Machine-learning estimates, not calculations

[ML-predicted r²SCAN+rVV10] lithium metasilicate-structured Li2SiO3 (100)/V (110) interface (remark: this method failed a lab check: a work of adhesion's change between two substrates): W_sep = 0.89 J/m2
[ML-predicted r²SCAN+rVV10] ThRh3 (100) (Pm-3m)/Cu3Au (110) (Pm-3m) junction: W_sep = 3.72 J/m2
[ML-predicted r²SCAN+rVV10] TiAl-ended antiperovskite-structured Ti3AlC (111)/CuZn (110) interface (remark: this method has passed no lab check, and failed one on pairs that react): W_sep = 3.37 J/m2
[ML-predicted r²SCAN+rVV10] LaSb5O12 (10-14) (R-3m)/Gd2Ti2O7 (110) (Fd-3m) junction: W_sep = 1.06 J/m2